# Predictions of a model fitted to DFT for real and hypothetical materials (not simulated directly)

compound	symmetry	functional	surface energy γ [J m-2]
La4TiZn3Ni22 (001) surface	Pmma	ML-r2SCAN	1.62